trigonal Ac3In3P6S8O16 in P-3 / ML-r2SCAN+U / conduction-band effective mass parallel to the ab plane 1.52 m0
Ba3La2O5Br2 in I4/mmm / ML-r2SCAN meta-GGA / conduction-band effective mass parallel to the ab plane 0.49 m0
rhombohedral Tc3Bi2Pb3Se3O21 in R-3c / ML-r2SCAN meta-GGA / conduction-band effective mass parallel to the ab plane 6.3 m0
tetragonal Li2CdSiSe4 in I-4 / ML-r2SCAN+rVV10 / conduction-band effective mass parallel to the ab plane 0.277 m0